- amorphous La₀.₅Ti₀.₅O₁.₂₇Tb₀.₃₂/gallium nitride insulator-semiconductor interface: ML-r²SCAN with hybrid band edges (remark: a learned potential made the glass; this method failed a lab check; 4f levels left out) conduction band offset (CBO, La₀.₅Ti₀.₅O₁.₂₇Tb₀.₃₂ relative to GaN) 1.24 eV
- Mg₅Sc₁₂Ga₂Ag₃ (No. 160): ML-HSE06 estimated band-gap energy 0.00 eV
- gallium phosphide/AlGaAs (Al content 25%) heterojunction, (001) orientation, at the in-plane lattice constant of AlAs₀.₃₁₂₅P₀.₆₈₇₅: ML-HSE06 + SOC (remark: this method failed a lab check) conduction band offset of Al₀.₂₅Ga₀.₇₅As with respect to GaP 0.14 eV
- Y₂AlAs₃ (100) surface (No. 62): an ML model of the study of adsorption in HSE06 (starting from r²SCAN's structures) HSE06 ΔE_ads(H) 0.31 eV